Machine-learning estimates, not calculations

ML-predicted HSE06 predicts that a Ni interstitial defect complexed with Mg substituting for Sc in cubic Sc2O3 [Ia-3] has a pair binding energy (energy cost of separating the pair) for Fermi energy at mid-gap of 0.66 eV. ML-HSE06 gives a H interstitial defect complexed with a Co interstitial defect in GaAs a pair binding energy (energy cost of separating the pair) for neutral defects of 1.75 eV. estimated HSE06 predicts that Ta substituting for W complexed with Al substituting for W in 2H-WSe2 has a pair binding energy (energy cost of separating the pair) for Al_W⁻ + Ta_W⁻ → (Al_W–Ta_W)²⁻ of -0.46 eV. estimated r2SCAN predicts that Ti_i migration in InP (q=+1) has a migration barrier of 1.29 eV.